# Neural-network predictions for real and hypothetical materials (not calculations)

Calculations on Co3Pd3In2 (Pmmm) with ML-r²SCAN yield an interband ε2 (5 eV) of 6.85.

With ML-r²SCAN, we obtain for C1 La6 N2 Te3 (C2/m, no. 12) an interband ε2 (5 eV) of 9.0.

Calculations on As4 Cu3 P6 Te6 (R-3, no. 148) with ML-r2SCAN+rVV10 yield an interband ε2 (5 eV) of 8.32.

Calculations on Ag2 Pt5 Sn1 (Pbam, no. 55) with ML-r²SCAN yield an interband ε2 (5 eV) of 5.64.

With ML-r²SCAN, we obtain for Al1 Y2 Zn16 (R3m, no. 160) an interband ε2 (5 eV) of 5.08.

With ML-r²SCAN, we obtain for Bi1 Mo2 Pd1 (P4/mmm, no. 123) an interband ε2 (5 eV) of 11.0.

With ML-r²SCAN, we obtain for Ga2 Hf1 Nb2 Sc1 (P1, no. 1) an interband ε2 (5 eV) of 8.8.

With ML-r²SCAN, we obtain for C11 Ga1 Y1 (C2/m, no. 12) an interband ε2 (5 eV) of 3.62.

With ML-r²SCAN, we obtain for La2 Te1 (Pnma, no. 62) an interband ε2 (5 eV) of 7.13.

Calculations on Y2Pd3NGa4 (C2/m) with ML-r²SCAN yield an interband ε2 (5 eV) of 7.12.

Calculations on Rh2Pd9Sb (P4/mmm) with ML-r²SCAN yield an interband ε2 (5 eV) of 5.47.

With ML-r2SCAN+rVV10, we obtain for La6SbP3S2 (C2/m) an interband ε2 (5 eV) of 7.43.

With ML-r²SCAN, we obtain for Ge2 Rh3 Si1 Zr3 (Pnma, no. 62) an interband ε2 (5 eV) of 9.9.

Calculations on Rh2Ge3 (R-3c) with ML-r2SCAN+rVV10 yield an interband ε2 (5 eV) of 10.8.

With ML-r²SCAN, we obtain for Ag2Zn2Bi (P4/mbm) an interband ε2 (5 eV) of 3.29.

With ML-r²SCAN, we obtain for Ag1 Hf2 Pd3 (P4mm, no. 99) an interband ε2 (5 eV) of 13.0.